Formula, Symmetry, Method, Result
Mg3NiH, Pm-3m, ML-r2SCAN meta-GGA, absolute DOS spin polarization at EF 5 %
MgCdZn2S4, I-42m, ML-r2SCAN meta-GGA, Debye temperature from the first moment of the phonon density of states 406 K
AlBi20Ir4Ru2, P1, ML-r²SCAN+rVV10, elastic modulus (E) 97 GPa
MgCo3Si2, P6/mmm, ML-r2SCAN meta-GGA, "normalized volume derivative of the magnetic moment, (V/M)(dM/dV) 5.6"